Surrogate-model predictions

## PrPt$_2$(110)/Cu$_2$CdGeSe$_4$(001) junction
ML-estimated r²SCAN+rVV10 results
remark: this method failed a lab check: work of separation
work of separation: 1.89 J m-2

## V$_3$Ge(100)/Sn(101) junction
ML-estimated r²SCAN+rVV10 results
work of separation: 2.67 J m-2

## Pt$_3$Ge$_2$(100)/YF$_3$(101) junction
ML-estimated r²SCAN+rVV10 results
remark: this method failed a lab check: work of separation
work of separation: 0.47 J m-2

## LaMg(110)/YPt$_2$(100) junction
ML-estimated r²SCAN+rVV10 results
work of separation: 2.72 J m-2

## Ta$_3$S$_2$(010)/Nb$_5$Te$_4$(110) junction
ML-estimated r²SCAN+rVV10 results
work of separation: 0.63 J m-2

## Fd-3m LaRh2(111) on Pm-3m LaZn(111)
ML-estimated r²SCAN+rVV10 results
work of separation: 3.05 J m-2

## Cu$_3$TaSe$_4$(110)/Ge(110) junction
ML-estimated r²SCAN+rVV10 results
work of separation: 0.94 J m-2

## TaC(100)/PrAlO$_3$(10-14) junction
ML-estimated r²SCAN+rVV10 results
remark: this method failed a lab check: work of separation
work of separation: 1.1 J m-2

## ScSi(001)/V$_2$AlC(0001) junction
ML-estimated r²SCAN+rVV10 results
work of separation: 3.62 J m-2

## Ni$_3$C(01-12)/Zr$_2$Ni(110) junction
ML-estimated r²SCAN+rVV10 results
work of separation: 4.98 J m-2

## R-3m KErS2(10-14) on I-42d ZnSnAs2(110)
ML-estimated r²SCAN+rVV10 results
work of separation: 0.53 J m-2

## P63/mmc Os(0001) on P63mc CdS(0001)A
ML-estimated r²SCAN+rVV10 results
remark: this method failed a lab check: work of separation
work of separation: 2.1 J m-2

## Li(111)/SnNb$_2$O$_6$(001) junction
ML-estimated r²SCAN+rVV10 results
remark: this method failed a lab check: work of separation
work of separation: 1.79 J m-2

## Nb(110)/Ga$_2$Te$_5$(100) junction
ML-estimated r²SCAN+rVV10 results
remark: this method failed a lab check: work of separation
work of separation: 2.28 J m-2

## W$_2$C(010)/V$_6$Si$_5$(010) junction
ML-estimated r²SCAN+rVV10 results
work of separation: 4.77 J m-2

## P63/mmc V2GaC(0001) on Fm-3m RbBr(100)
ML-estimated r²SCAN+rVV10 results
remark: this method failed a lab check: work of separation
work of separation: 0.53 J m-2